A fitted model's guesses:

ordered Ga₀.₅In₀.₅F₃ (R3̄) / ML-r2SCAN (remark: without LO-TO splitting) / highest Γ-point phonon frequency 616 1/cm